Machine-learning estimates, not calculations

At the ML-estimated HSE06 level, substitutional Ni on the Hf sublattice next to a S_O substitution in monoclinic HfO2 (P21/c) shows a binding energy (positive if they attract) (Ni_Hf(-2) + S_O(0) → Ni_Hf–S_O(-2)) of 1.23 eV.